NaY2Al7C7 in P63/mmc; ML-r²SCAN with spin–orbit coupling; valence-band linear Rashba/Dresselhaus spin-splitting coefficient: 0.000 eV Å
orthorhombic V2ZnAgGeAs in No. 71; ML-r²SCAN; smallest principal plasma frequency: 1.3 eV
orthorhombic In4CsPtO in No. 63; ML-r²SCAN; average volume per atom: 26 Å3/atom
monoclinic Y4NiTeSe2 in No. 10; ML-r²SCAN+rVV10; ρλ: 29 ×10⁻¹⁶ Ω m²